Machine-learning estimates, not calculations

## Cu2O (Pn-3m), Zn on Cu's site next to interstitial F
ML-predicted HSE06 results
binding energy (positive if they attract) (between neutral defects): 2.09 eV

## rock-salt magnesium oxide, Mg-vacancy-assisted migration of Mg-site As, q=+1
ML-r2SCAN results
migration barrier: 2.93 eV

## 3C-silicon carbide, C-vacancy-assisted migration of C-site In, q=+1
surrogate r2SCAN results
migration barrier: 7.3 eV

## ZB gallium arsenide, Sr_Ga-Y_Ga complex
surrogate HSE06 results
binding energy (positive if they attract) (Sr_Ga(0) + Y_Ga(0) → Sr_Ga–Y_Ga(0)): 0.03 eV

## zinc-blende boron nitride, Au interstitial migration, q=+1
ML-HSE06 results
migration barrier: 1.7 eV

## diamond cubic silicon (Fd3̄m), Ag_Si-Coᵢ complex
ML-predicted HSE06 results
binding energy (positive if they attract) (Ag_Si(-1) + Co_i(+1) → Ag_Si–Co_i(0)): 1.1 eV

## cubic scandia, Coᵢ-Scᵢ complex
estimated HSE06 results
binding energy (positive if they attract) (Fermi level at mid-gap): -0.45 eV

## ZrO2 (P42/nmc), S migration by the vacancy mechanism, tetragonal, on O's site, paired with a vacancy of O, charge +2
estimated r2SCAN results
migration barrier: 1.47 eV

## diamond-cubic germanium (Fd3̄m), B_Ge-Clᵢ complex
ML-HSE06 results
binding energy (positive if they attract) (between neutral defects): 1.3 eV

## α-Al2O3 (R-3c), F on O's site next to interstitial Co
ML-estimated HSE06 results
remark: shallow levels aren't counted
transition level above valence band (+4/+3): 0.56 eV

## zircon (ZrSiO₄), Zn_Zr-Cuᵢ complex
ML-predicted HSE06 results
remark: shallow levels aren't counted
transition level above valence band (-1/-3): 6.21 eV

## w-aluminum nitride, Be_Al-Sn_Al complex
ML-HSE06 results
binding energy (positive if they attract) (between neutral defects): 4.39 eV

## beta-Ga2O3 (C2/m), interstitial Ga next to interstitial Mn
ML-predicted HSE06 results
remark: shallow levels aren't counted
transition level above valence band (+3/+1): 3.51 eV

## hexagonal La2O3 (P-3m1), interstitial Be next to interstitial H
surrogate HSE06 results
binding energy (positive if they attract) (Be_i(0) + H_i(-1) → Be_i–H_i(-1)): 0.16 eV

## zincite (zinc oxide), Ba_Zn-Ti_Zn complex
estimated HSE06 results
binding energy (positive if they attract) (Fermi level at mid-gap): 0.21 eV

## monoclinic hafnia, Si interstitial migration, q=0
ML-estimated r2SCAN results
migration barrier: 2.23 eV

## rhombohedral LAO, Sn_Al-Crᵢ complex
estimated HSE06 results
remark: shallow levels aren't counted
transition level above valence band (+1/0): 4.7 eV

## tungstenite (tungsten disulfide) (P6₃/mmc), Zr_W-V_W complex
surrogate HSE06 results
binding energy (positive if they attract) (Fermi level at the conduction band's bottom): -0.73 eV

## bixbyite In2O3 (Ia-3), Fe on In's site next to interstitial H
ML-predicted HSE06 results
remark: shallow levels aren't counted
transition level above valence band (+2/+1): 0.2 eV

## α-quartz silica (P3₂21), B_Si-Li_Si complex
ML-predicted HSE06 results
binding energy (positive if they attract) (B_Si(-1) + Li_Si(-3) → B_Si–Li_Si(-4)): -2.13 eV

## bixbyite yttria, O-vacancy-assisted migration of O-site Cl, q=+1
ML-estimated r2SCAN results
migration barrier: 2.71 eV

## rutile tin dioxide, K interstitial migration, q=+1
surrogate r2SCAN results
migration barrier: 0.38 eV

## HfSiO4 (I41/amd), Ru migration by the interstitial mechanism, zircon-type, charge 0
ML-r2SCAN results
migration barrier: 0.97 eV

## monoclinic HZO (Pc), Ta_Hf-Coᵢ complex, chemically ordered alloy
ML-HSE06 results
remark: shallow levels aren't counted
transition level above valence band (+2/+1): 4.01 eV

## ZnSe (F-43m), S migration by the interstitial mechanism, zinc-blende, charge +2
ML-HSE06 results
migration barrier: 0.95 eV

## zinc-blende boron arsenide, B-vacancy-assisted migration of B-site Sb, q=+1
ML-predicted r2SCAN results
migration barrier: 4.25 eV

## zinc-blende InP (F-43m), Be on In's site next to I on P's site
ML-estimated HSE06 results
binding energy (positive if they attract) (Be_In(-1) + I_P(+2) → Be_In–I_P(+1)): 1.01 eV

## anatase titanium dioxide (I4₁/amd), As_Ti-Crᵢ complex
surrogate HSE06 results
remark: shallow levels aren't counted
transition level above valence band (0/-1): 3.6 eV

## diamond-cubic carbon, Be interstitial migration, q=0
ML-estimated r2SCAN results
migration barrier: 1.74 eV

## hexagonal germania, Ga_Ge-Nb_Ge complex
surrogate HSE06 results
binding energy (positive if they attract) (Ga_Ge(-1) + Nb_Ge(+1) → Ga_Ge–Nb_Ge(0)): 0.96 eV

## molybdenite (molybdenum disulphide) (P6₃/mmc), Ti_Mo-Moᵢ complex
estimated HSE06 results
binding energy (positive if they attract) (Ti_Mo(-2) + Mo_i(+2) → Ti_Mo–Mo_i(0)): 2.29 eV

## β-silicon nitride (P6₃/m), Be_Si-Sn_Si complex
ML-predicted HSE06 results
binding energy (positive if they attract) (Be_Si(-2) + Sn_Si(0) → Be_Si–Sn_Si(-2)): 0.13 eV